ZnI2 (0001) [P-3m1]/SrZn2As2 (0001) [P-3m1] interface
functional: ML-r²SCAN+rVV10 with HSE06 band edges
band offset VBM(ZnI2) − VBM(SrZn2As2): -2.35 eV

LiAu5Si in P1, No. 1
functional: ML-r2SCAN
plasma frequency: 4.72 eV

EuNiAs2 in Cmcm, No. 63
functional: ML-r²SCAN, quasi-harmonic to first order
r2SCAN-calculated average linear thermal expansivity at room temperature: 14.2 ppm/K

Nd3S4 in I-43d
functional: ML-r²SCAN, quasi-harmonic to first order
r2SCAN-calculated average linear thermal expansivity at room temperature: 20.0 ppm/K